Properties predicted by machine learning (not simulated directly).

crystal	space group	system	theory	remark	result
HfTa3Sn3MoN8	P4/mmm	-	ML-r²SCAN	-	shear elastic modulus 72 GPa
monolayer Bi2Te3 on Hf(0001)	-	-	ML-r2SCAN+rVV10 with HSE06 band edges	this method failed a lab check	electron barrier height -0.67 eV
Sc3V3O2	P6322	-	ML-r²SCAN	-	shear elastic modulus 74 GPa
AgNiAl11	C2221	-	ML-r²SCAN	-	plasma frequency ωp 6.06 eV
Ag(001) deposited on Nb2O5(111)	-	-	ML-r2SCAN+rVV10	this method failed a lab check	W_sep 0.71 J/m2
NbAg3Ge2Pd6	P-42m	germanium–silver anti-site defect pair, charge: 0	ML-r²SCAN	-	formation energy of a close antisite pair 0.39 eV
ZnSe(111)B (F-43m)/BaO2H2(001) (P21/c) interface, lattice match 2	-	-	ML-r2SCAN+rVV10 with HSE06 band edges	-	band offset VBM(ZnSe) − VBM(BaO2H2) 2.20 eV
Ti5Ge3 on AlP(001)	-	-	ML-r²SCAN	-	interface energy 0.59 J/m2